# Values estimated by a neural network for known or invented materials (not calculations)

At the ML-r2SCAN with HSE06 band edges level, Li on Mg's site in Cu2MgGeSeS3 (Cm) (remark: further charges may be stable) shows an ε(-/0) − E_v of 0.10 eV.
According to ML-HSE, Y on Ca's site in Ca2SiSe4 (Pnma) (remark: further charges may be stable) has an ε(-/0) − E_v of 3.28 eV.
At the ML-DD-RSH-CAM level, niobium substituting for silicon in ordered MgSiAs1.5P0.5 (C2, #5) (remark: further charges may be stable) shows an ε(-/0) − E_v of 1.65 eV.
At the ML-r2SCAN with HSE06 band edges level, lithium substituting for beryllium in BeZnSi2N4 (I-4, #82) (remark: further charges may be stable) shows an ε(-/0) − E_v of 0.95 eV.
According to ML-HSE, chlorine substituting for oxygen in RuGe2O6 (C2/c, #15) (remark: further charges may be stable) has an ε(-/0) − E_v of 2.26 eV.
At the ML-DD-RSH-CAM level, magnesium substituting for silicon in silica (I-42d, #122) (remark: further charges may be stable) shows an ε(-/0) − E_v of 4.62 eV.
At the ML-HSE level, zirconium substituting for thulium in TmRbO2 (R-3m, #166) (remark: further charges may be stable; 4f levels left out) shows an ε(-/0) − E_v of 5.25 eV.
At the ML-HSE level, aluminum substituting for zinc in zinc germanium phosphide (I-42d, #122) (remark: further charges may be stable) shows an ε(-/0) − E_v of 1.94 eV.